- Cs1 F3 Mg1 (P63/mmc): ML-r2SCAN+rVV10 effective mass of electrons 0.45 m_e
- Hf3 O15 Pb3 S2 Sr1 (R3): ML-r2SCAN+rVV10 effective mass of electrons 1.14 m_e
- F6 Li1 Lu1 Ni1 (P42nm): ML-r2SCAN+U effective mass of electrons 30 m_e
- B4 Bi1 O12 Sc3 (R3): ML-r²SCAN effective mass of electrons 2.55 m_e